Machine-learning estimates, not calculations

With ML-estimated r2SCAN+rVV10, we obtain for BaMoO₃(100)/TiSb₂(110) a work per unit area to separate the interface into two free surfaces of 1.89 J/m^2.

With ML-estimated r2SCAN+rVV10, we obtain for Y₂BiO₂(001)/MgSiAs₂(001) (remark: this method failed a lab check: work of separation) a work per unit area to separate the interface into two free surfaces of 2.26 J/m^2.

With ML-estimated r2SCAN+rVV10, we obtain for PaAs₂(001)/NbPd₃(001) a work per unit area to separate the interface into two free surfaces of 3.42 J/m^2.

With ML-estimated r2SCAN+rVV10, we obtain for Ti₂O(10-10)/CoAl₂O₄(111) (remark: this method failed a lab check: work of separation) a work per unit area to separate the interface into two free surfaces of 3.34 J/m^2.

With ML-estimated r2SCAN+rVV10, we obtain for Im-3m Mo(110) on P-3m1 MgCl2(0001) (remark: this method failed a lab check: work of separation) a work per unit area to separate the interface into two free surfaces of 0.26 J/m^2.

Calculations on ZrIr₃(100)/TeO₂(100) with ML-estimated r2SCAN+rVV10 (remark: this method failed a lab check: work of separation) yield a work per unit area to separate the interface into two free surfaces of 3.13 J/m^2.

Calculations on P63/mmc CaIn2P2(0001) on R-3m RbNdS2(0001) with ML-estimated r2SCAN+rVV10 yield a work per unit area to separate the interface into two free surfaces of 0.33 J/m^2.

With ML-estimated r2SCAN+rVV10, we obtain for Ni₃Se₂(10-11)/FeNi₃(111) a work per unit area to separate the interface into two free surfaces of 2.45 J/m^2.

Calculations on Cu(111)/Li₂ZrF₆(10-11) with ML-estimated r2SCAN+rVV10 (remark: this method failed a lab check: work of separation) yield a work per unit area to separate the interface into two free surfaces of 0.23 J/m^2.

Calculations on Fm-3m VN(100) on P6/mmm HfB2(11-20) with ML-estimated r2SCAN+rVV10 yield a work per unit area to separate the interface into two free surfaces of 3.07 J/m^2.

Calculations on TiB(210)/TaS₂(0001) with ML-estimated r2SCAN+rVV10 yield a work per unit area to separate the interface into two free surfaces of 1.91 J/m^2.

With ML-estimated r2SCAN+rVV10, we obtain for Fm-3m Co(100) on Pmmn Cu3Al(001) a work per unit area to separate the interface into two free surfaces of 3.69 J/m^2.

Calculations on P2/c MgWO4(010) on C2/m In2Ge2O7(010) with ML-estimated r2SCAN+rVV10 yield a work per unit area to separate the interface into two free surfaces of 0.75 J/m^2.

Calculations on Al(111)/baddeleyite-type HfO₂(−111) with ML-estimated r2SCAN+rVV10 (remark: this method failed a lab check: a work of adhesion's change between two substrates) yield a reversible work per unit area to separate the interface into two free surfaces of 0.97 J/m^2.

With ML-estimated r2SCAN+rVV10, we obtain for I4/mmm VNi3(112) on C2/m In2Ge2O7(010) (remark: this method failed a lab check: work of separation) a work per unit area to separate the interface into two free surfaces of 2.48 J/m^2.

Calculations on Ni₃B(010)/PdCu₃(110) with ML-estimated r2SCAN+rVV10 yield a work per unit area to separate the interface into two free surfaces of 4.1 J/m^2.

Calculations on Na(110)/Li₂O(111) with ML-estimated r2SCAN+rVV10 (remark: this method failed a lab check: a work of adhesion's change between two substrates) yield a reversible work per unit area to separate the interface into two free surfaces of 0.24 J/m^2.

Calculations on Bi₂GeO₅(100)/FeAs₂(010) with ML-estimated r2SCAN+rVV10 yield a work per unit area to separate the interface into two free surfaces of 1.13 J/m^2.

Calculations on VRh₃(111)/Ir(111) with ML-estimated r2SCAN+rVV10 yield a work per unit area to separate the interface into two free surfaces of 5.92 J/m^2.

Calculations on P41212 SiO2(100) on Aea2 Si2CN4(100) with ML-estimated r2SCAN+rVV10 yield a work per unit area to separate the interface into two free surfaces of 2.34 J/m^2.

With ML-estimated r2SCAN+rVV10, we obtain for NdCd(100)/Ta₃AlC₂(0001) a work per unit area to separate the interface into two free surfaces of 3.18 J/m^2.

With ML-estimated r2SCAN+rVV10, we obtain for ErSb(100)/Mg(10-10) a work per unit area to separate the interface into two free surfaces of 1.11 J/m^2.

With ML-estimated r2SCAN+rVV10, we obtain for P-421c Pd4Se(001) on Pm-3m SrTl(110) a work per unit area to separate the interface into two free surfaces of 2.7 J/m^2.

Calculations on I41md NbAs(001) on R-3m Ti5Al2C3(0001) with ML-estimated r2SCAN+rVV10 yield a work per unit area to separate the interface into two free surfaces of 4.13 J/m^2.